Surrogate-model predictions

formula & space group & case & method & remark & result \\
\hline
2H-WSe2 & P63/mmc & Zr on W's site next to interstitial K & ML-estimated HSE06 & shallow levels aren't counted & acceptor level (0/-1) above Ev 0.18 eV \\
ordered Hf0.5Zr0.5O2 & Pc, monoclinic & aluminum–zinc complex (AlHf–ZnHf), an ordered alloy & ML-predicted HSE06 & - & binding energy of the complex (Al_Hf′ + Zn_Hf′′′′ -> (Al_Hf-Zn_Hf)′′′′′, positive = bound) 0 eV \\
β-silicon nitride & - & migration of the tellurium interstitial, 2+ charge state & ML-r2SCAN & - & migration barrier 0.21 eV \\
sinoite (disilicon dinitride oxide) & - & lithium–phosphorus complex (LiSi–PO) & ML-estimated HSE06 & shallow levels aren't counted & triple donor level (+3/+2) above Ev 1.39 eV \\
ZrO2 & P42/nmc & He migration by the interstitial mechanism, tetragonal, charge 0 & ML-predicted HSE06 & - & migration barrier 1.28 eV \\
silicon-I & - & palladium–tellurium complex (PdSi–TeSi) & ML-predicted HSE06 & - & binding energy of the complex (Pd_Si^× + Te_Si^•• -> (Pd_Si-Te_Si)^••, positive = bound) 0.85 eV \\
zinc-blende aluminum arsenide & F-43m, cubic & beryllium–fluorine complex (BeAl–FAs) & surrogate HSE06 & - & binding energy of the complex (Fermi level in the middle of the gap, positive = bound) 1.17 eV \\
ceria (CeO2) & - & aluminum–silicon complex (AlCe–SiCe) & surrogate HSE06 & - & binding energy of the complex (Al_Ce^• + Si_Ce^• -> (Al_Ce-Si_Ce)^••, positive = bound) 0.7 eV \\
wurtzite gallium nitride & - & migration of the titanium interstitial, neutral charge state & ML-r2SCAN & - & migration barrier 1.82 eV \\
cubic Y2O3 & Ia-3 & Li on Y's site next to Si on Y's site & estimated HSE06 & - & binding energy of the complex (Li_Y′′ + Si_Y^• -> (Li_Y-Si_Y)′, positive = bound) 0.98 eV \\
monoclinic HfO2 & P21/c & La on Hf's site next to interstitial N & surrogate HSE06 & shallow levels aren't counted & triple donor level (+3/+2) below Ec 5.38 eV \\
quartz (silica) & P3221, trigonal & carbon–silicon complex (CO–SiO) & ML-HSE06 & shallow levels aren't counted & double donor level (+2/+1) above Ev 2.43 eV \\
zinc-blende gallium antimonide & - & migration of the manganese interstitial, 2+ charge state & ML-r2SCAN & - & migration barrier 0.6 eV \\
wurtzite ZnO & P63mc & Na on Zn's site next to interstitial F & ML-predicted HSE06 & shallow levels aren't counted & double acceptor level (-1/-2) above Ev 1.3 eV \\
zinc-blende Si0.5Ge0.5 & F-43m, cubic & silver–selenium complex (AgGe–SeGe), an ordered alloy & ML-HSE06 & - & binding energy of the complex (neutral defects, positive = bound) 1.66 eV \\
4H-silicon carbide & - & antimony–nitrogen complex (Sb_Si–N_i) & ML-estimated HSE06 & - & binding energy of the complex (Sb_Si^• + N_i′ -> (Sb_Si-N_i)^×, positive = bound) 0.49 eV \\
carbon & Fd-3m, cubic & aluminum–yttrium complex (AlC–YC) & estimated HSE06 & shallow levels aren't counted & donor level (+1/0) below Ec 4.15 eV \\
HfSiO4 & I41/amd & Be on Si's site next to Ga on Hf's site & ML-estimated HSE06 & shallow levels aren't counted & triple acceptor level (-2/-3) above Ev 2.3 eV \\
alpha-alumina & - & sodium–yttrium complex (NaAl–YAl) & estimated HSE06 & - & binding energy of the complex (Fermi level in the middle of the gap, positive = bound) 0.17 eV \\
wurtzite AlN & P63mc & As on N's site next to Ti on Al's site & estimated HSE06 & - & binding energy of the complex (neutral defects, positive = bound) 0.49 eV \\
IGZO & P2/m, monoclinic & niobium–yttrium complex (NbZn–YGa), an ordered alloy & estimated HSE06 & - & binding energy of the complex (Nb_Zn^••• + Y_Ga^× -> (Nb_Zn-Y_Ga)^•••, positive = bound) 0.18 eV \\
zinc-blende boron arsenide & - & migration of the silicon interstitial, 2+ charge state & ML-r2SCAN & - & migration barrier 1.57 eV \\
alpha-quartz GeO2 & P3121 & Zr on Ge's site next to interstitial H & ML-estimated HSE06 & - & binding energy of the complex (Fermi level in the middle of the gap, positive = bound) 0.26 eV \\
In2O3 & Ia-3 & C migration by the interstitial mechanism, bixbyite, charge +2 & estimated r2SCAN & - & migration barrier 1.58 eV \\
zinc-blende ZnTe & - & migration of the aluminum interstitial, neutral charge state & ML-r2SCAN & - & migration barrier 1.02 eV \\
TiO2 & I41/amd & F migration by the vacancy mechanism, anatase, on O's site, paired with a vacancy of O, charge +1 & estimated r2SCAN & - & migration barrier 2.34 eV \\
CdTe & F-43m & Ca migration by the vacancy mechanism, zinc-blende, on Cd's site, paired with a vacancy of Cd, charge -2 & surrogate HSE06 & - & migration barrier 1.3 eV \\
germanium-I & - & zinc–nickel complex (Zn_Ge–Ni_i) & surrogate HSE06 & shallow levels aren't counted & double acceptor level (-1/-2) below Ec 0.23 eV \\
hexagonal La2O3 & P-3m1 & Ba on La's site next to S on O's site & estimated HSE06 & - & binding energy of the complex (neutral defects, positive = bound) 1.33 eV \\
rhombohedral lanthanum aluminate & R-3c, rhombohedral & gallium–magnesium complex (GaLa–MgAl) & surrogate HSE06 & - & binding energy of the complex (Ga_La^× + Mg_Al^× -> (Ga_La-Mg_Al)^×, positive = bound) 0.62 eV \\
rock-salt titanium nitride & - & migration of the Pt_N–V_N pair & ML-r2SCAN & - & migration barrier 3.71 eV \\
β-Ga2O3 & C2/m & S on O's site next to interstitial F & estimated HSE06 & shallow levels aren't counted & transition level (+4/+3) above Ev 0.64 eV \\